ML estimates for possibly hypothetical materials (not first-principles results).

Au(111) on Nb₂O₅(111) by ML-r²SCAN+rVV10 with HSE06 band edges -> n-type Schottky barrier 0.96 eV
amorphous La₄₅.₂O₂₉.₁N₂₅.₈ by ML-r2SCAN (remark: a learned potential made the glass) -> static relative permittivity 28.2
(111) SrLaAlGeO₆ surface in P4/nmm by ML-r²SCAN+rVV10 -> ionisation energy 5.88 eV
amorphous Ba-Ge-Sb-Se (4 at.% Ge, 3 at.% Sb and 2 at.% Se, balance Ba) by ML-r²SCAN+rVV10 (remark: a learned potential made the glass) -> Young's modulus 16.6 GPa
(100) TiMnGaFe₄P surface in Pnma by ML-BEEF-vdW, on RPBE's structures -> H adsorption energy (BEEF-vdW) -0.75 eV
Cu(001) on BeO(10−10) by ML-r²SCAN+rVV10 with HSE06 band edges -> n-type Schottky barrier 5.17 eV
Na₂TiN₂ in I-4 by ML-r2SCAN -> ε∞ 5.18
amorphous S-Te-Ge-Ga (31 at.% Te, 17 at.% Ge and 12 at.% Ga, balance S) by an ML model of a learned potential -> mass density ρm 4.10 g/cc
IrAuTlH6 in P312 by ML-r2SCAN -> mh* 0.59 m₀
Ca2Pt2Al in C2/c, Ca migration by the interstitial mechanism, path: the easiest by ML-r²SCAN on a learned potential's paths -> diffusion barrier 0.26 eV
Li3AlO3 in P42/mnm, at 300 K by ML-r2SCAN -> isotopically pure lattice thermal conductivity 9.2 W/mK
(-111) Fr₆Sn₅GaBr₁₈ surface in P-1 by ML-r²SCAN+rVV10 -> specific surface energy 0.19 J/m^2